Cs2LiAl3Br12 (Amm2), at 300 K | ML-DFT-r2SCAN | lattice thermal diffusivity αL 0.280 mm²/s
CdSmCsTe3 (#63), evaluated at temperature T = 300 K | ML-r2SCAN+rVV10 | lattice thermal diffusivity αL 0.91 mm²/s